Estimates, from a fitted model

For each compound: ML-estimated longitudinal acoustic velocity [km s⁻¹]; ML-estimated Debye characteristic temperature [kelvins]; ML-estimated elastic modulus [GPa]; ML-estimated bulk modulus [GPa]
TbPd2Ru2 | 4.66 264 155 170